Properties predicted by machine learning for known or invented materials (not simulated directly).

Task: estimate the ML-r2SCAN meta-GGA result for Cs4Rb4Au3N4 (R3m, #160).
Answer: G 5.4 GPa

Q: What does ML-r2SCAN meta-GGA give for Sr7Y14Mg7As4O41 (Pnma, #62)?
A: The G is 72 GPa.